Estimates, from a fitted model

Columns: ML-estimated index of refraction; ML-estimated high-frequency dielectric constant; ML-estimated bulk modulus K [GPa]
RbMnGaF₆ = 1.42 1.99 56
BaMg(TiO₃)₂ (R-3c, No. 167) = 2.27 4.80 127
Ba₂La₂H₂I₂O₁₁ = 1.87 3.63 57
BaNi(TiO₃)₂ = 2.30 5.0 137
Ni₀.₅Mg₀.₅O = 2.01 3.92 170
Bi₃BS₃O₃ = 3.14 8.5 57
FeSm2S4 = 2.78 7.5 78
CaH₂FClO₃ = 1.52 2.41 32.1